Li23O12 (space group P222) / ML-r2SCAN / shear modulus of elasticity 54 GPa
SrCu3Zn (space group Imma) / ML-r²SCAN, quasi-harmonic to first order / mean linear thermal expansion coefficient at room temperature from r2SCAN 16.8 ppm/°C
(111)-oriented MgIr2S4 surface (space group Fd-3m) / ML-r2SCAN / γ_surf 1.22 J m⁻²
BaSrSb2Ge2 (space group P-3m1), (0001) surface / ML-r2SCAN / E_vac − EF 2.37 eV